# Predictions of a model fitted to DFT (not first-principles results)

a-Mg0.85Si0.15O0.7N0.3 was studied in ML-DFT (r2SCAN) (remark: a learned potential made the glass), where its formation energy per atom (ΔE_f) equals -2.18 eV per atom.